Source of all values: a machine-learned model estimating the named method's output, not calculations or measurements. Some random noise has been added.

The ML-estimated DFT-HSE06 functional places the interstitial binding energy (relative to the existing neutral cluster and a distant neutral interstitial, positive if bound) for interstitial sodium added to a monovacancy with three Ga substituted in its first shell in silicon at 2.1 eV.
As for the Pd-Fe pair (Pd_Si–Fe_Si) in zinc-blende Si0.5Ge0.5 (ordered alloy), the Eb (neutral defects, energy released on pairing) with ML-estimated DFT-HSE06 comes out at 0.8 eV.
The ML-estimated DFT-HSE06 value of the binding energy for neutral defects (positive if bound) for a palladium interstitial defect adjacent to a hafnium interstitial defect in silicon is 1.2 eV.
The total binding energy (fully separated minus clustered, neutral charge states throughout) that ML-estimated DFT-HSE06 assigns to a single SiN2V defect in diamond-cubic Ge (Fd-3m) is about 3.33 eV.
As for a cluster of one Zn and two Be substituted next to a vacancy in diamond-cubic Ge (Fd-3m), the full dissociation energy (cost of separating the cluster into a vacancy and individual dopants, all neutral) with ML-estimated DFT-HSE06 comes out at about 1.91 eV.
[ML-estimated DFT-HSE06] The stepwise interstitial binding energy for the defect in diamond-cubic Ge made by adding an interstitial boron atom to a cluster of one Zn substituted next to a vacancy (remark: all defects neutral) is 4.64 eV.
